ML estimates for possibly hypothetical materials (not first-principles results).

At the ML-hybrid DFT (HSE06) level, TiTaBi2 (P2_1/m) shows a predicted electronic band gap of 0.00 eV.
At the ML-hybrid DFT (HSE06) level, RbTaBr6 (C2/c) shows a predicted electronic band gap of 2.87 eV.
According to ML-hybrid DFT (HSE06), C2H3N3O5SSr2 (Pnma) has a predicted electronic band gap of 6.60 eV.
According to ML-hybrid DFT (HSE06), La3Nd9AlB3N8O12 (P-1) (remark: 4f levels left out) has a predicted electronic band gap of 2.64 eV.
According to ML-hybrid DFT (HSE06), K6C2O7 (P2_1/c) has a predicted electronic band gap of 5.30 eV.
According to ML-G0W0 with spin-orbit coupling, Sb3PS4BrCl3 (Imm2) has a predicted electronic band gap of 3.01 eV.
According to ML-DD-RSH-CAM with spin-orbit coupling, GaBr (Cmcm) has a predicted electronic band gap of 2.02 eV.
At the ML-hybrid DFT (HSE06) level, Ba4NaMnF14 (P-6m2) shows a predicted electronic band gap of 0.76 eV.
According to ML-hybrid DFT (HSE06), KCuMnSe2 (P3m1) has a predicted electronic band gap of 2.02 eV.
At the ML-hybrid DFT (HSE06) level, C14H18N4O2S2Si (C2) shows a predicted electronic band gap of 3.71 eV.
According to ML-hybrid DFT (HSE06), Li2PbHfI8 (I-4) has a predicted electronic band gap of 3.04 eV.
At the ML-hybrid DFT (HSE06) level, C12H23BrO3 (P-1) shows a predicted electronic band gap of 6.17 eV.
According to ML-hybrid DFT (HSE06), B5O3N3 (Pmmn) has a predicted electronic band gap of 5.95 eV.
According to ML-hybrid DFT (HSE06), Mg2YbCu2O4Cl2 (Cmm2) has a predicted electronic band gap of 0.32 eV.
At the ML-hybrid DFT (HSE06) level, Cs21Sr2O(CN2)11(NH2) (P1) shows a predicted electronic band gap of 3.73 eV.
At the ML-hybrid DFT (HSE06) level, LiAlSn2(ScO3)4 (R-3) shows a predicted electronic band gap of 5.69 eV.
At the ML-hybrid DFT (HSE06) level, La2LuGa4AlO12 (I4_1/acd) shows a predicted electronic band gap of 5.08 eV.
According to ML-hybrid DFT (HSE06), K2PbPuS4 (P2/m) has a predicted electronic band gap of 1.02 eV.
At the ML-hybrid DFT (HSE06) level, Nd2CuGa2O7 (Pnnm) (remark: 4f levels left out) shows a predicted electronic band gap of 3.29 eV.
According to ML-hybrid DFT (HSE06), MgZr2Se3O9 (P-1) has a predicted electronic band gap of 3.48 eV.
According to ML-hybrid DFT (HSE06), K2AgPS4 (P-1) has a predicted electronic band gap of 3.41 eV.
At the ML-hybrid DFT (HSE06) level, elpasolite Cs2KYF6 shows a predicted electronic band gap of 8.75 eV.
At the ML-hybrid DFT (HSE06) level, BaCuGa3Sn (Pmma) shows a predicted electronic band gap of 0.00 eV.
According to ML-hybrid DFT (HSE06), LaZn3As3 (P6_3/mmc) has a predicted electronic band gap of 0.67 eV.